Rough figures, taken from calculations and perturbed at random

When the H_{i}-V_{Hf} complex in monoclinic HfO2 (P21/c) is calculated with approximate hybrid DFT (HSE06) (remark: the host may rearrange around v_Hf–H_i(+1); the host may rearrange around v_Hf(0)), the binding energy of the complex (V_{Hf}^0 + H_{i}^+ -> (V_{Hf}-H_{i})^+, > 0 is attractive) is 0.66 eV.

When the Cu_{i}-Ca_{Al} complex in α-Al2O3 (R-3c) is calculated with approximate hybrid DFT (HSE06), the binding energy of the complex (Ca_{Al}^- + Cu_{i}^2+ -> (Ca_{Al}-Cu_{i})^+, > 0 is attractive) is 1.39 eV.

We ran approximate hybrid DFT (HSE06) on B on Ga's site next to Zn on Ga's site in wurtzite GaN (P63mc) and found that its binding energy of the complex (EF at midgap, > 0 is attractive) is 0.3 eV.

We ran approximate hybrid DFT (HSE06) on Au on Si's site next to Ga on Si's site in diamond cubic Si (Fd-3m) and found that its binding energy of the complex (EF at the VBM, > 0 is attractive) is 1.04 eV.

When Hf on Al's site next to a vacancy of Al in rhombohedral LaAlO3 (R-3c) is calculated with approximate hybrid DFT (HSE06), the binding energy of the complex (Hf_{Al}^+ + V_{Al}^3- -> (Hf_{Al}-V_{Al})^2-, > 0 is attractive) is 0.42 eV.

We ran approximate hybrid DFT (HSE06) on the V_{P}-Te_{P} complex in gallium phosphide GaP (remark: Te_P–v_P can rearrange into a lower defect; v_P can rearrange into a lower defect) and found that its binding energy of the complex (Te_{P}^+ + V_{P}^+ -> (Te_{P}-V_{P})^2+, > 0 is attractive) is -0.19 eV.

When the Ta_{Hf}-Si_{Hf} complex in monoclinic ordered Hf0.5Zr0.5O2 (Pc) (an ordered alloy) is calculated with approximate hybrid DFT (HSE06), the binding energy of the complex (Si_{Hf}^+ + Ta_{Hf}^+ -> (Si_{Hf}-Ta_{Hf})^2+, > 0 is attractive) is 0.24 eV.

We ran approximate hybrid DFT (HSE06) on the S_{N}-Ca_{Al} complex in aluminum nitride AlN and found that its binding energy of the complex (neutral pair from neutral constituents, > 0 is attractive) is 4.92 eV.

We ran approximate hybrid DFT (HSE06) on F on O's site next to a vacancy of N in Si2N2O (Cmc21) (remark: F_O–v_N can rearrange into a lower defect; v_N(0) can rearrange into a lower defect; v_N can rearrange into a lower defect) and found that its binding energy of the complex (F_{O}^- + V_{N}^0 -> (F_{O}-V_{N})^-, > 0 is attractive) is 1.14 eV.

We ran approximate hybrid DFT (HSE06) on the H_{i}-N_{O} complex in tetragonal rutile SnO2 and found that its binding energy of the complex (N_{O}^+ + H_{i}^+ -> (N_{O}-H_{i})^2+, > 0 is attractive) is 0.22 eV.

We ran approximate hybrid DFT (HSE06) on the V_{O}-Al_{Si} complex in hafnon (HfSiO4) and found that its binding energy of the complex (Al_{Si}^- + V_{O}^2+ -> (Al_{Si}-V_{O})^+, > 0 is attractive) is 0.73 eV.

We ran approximate hybrid DFT (HSE06) on Mg on Si's site next to O on N's site in β-Si3N4 (P63/m) and found that its binding energy of the complex (Mg_{Si}^- + O_{N}^+ -> (Mg_{Si}-O_{N})^0, > 0 is attractive) is 1.74 eV.

When the H_{i}-N_{O} complex in magnesium oxide MgO is calculated with approximate hybrid DFT (HSE06) (remark: N_O–H_i(+4) may not be converged), the binding energy of the complex (N_{O}^3+ + H_{i}^+ -> (N_{O}-H_{i})^4+, > 0 is attractive) is -0.87 eV.

When the H_{i}-Hf_{Y} complex in bixbyite Y2O3 is calculated with approximate hybrid DFT (HSE06), the binding energy of the complex (EF at midgap, > 0 is attractive) is -0.7 eV.

We ran approximate hybrid DFT (HSE06) on the N_{O}-F_{O} complex in zinc oxide ZnO and found that its binding energy of the complex (F_{O}^+ + N_{O}^- -> (F_{O}-N_{O})^0, > 0 is attractive) is 0.65 eV.

We ran approximate hybrid DFT (HSE06) on the Be_{Al}-Be_{Al} complex in aluminum arsenide AlAs and found that its binding energy of the complex (Be_{Al}^- + Be_{Al}^- + 2 h⁺ -> (Be_{Al}-Be_{Al})^0, > 0 is attractive) is 0.72 eV.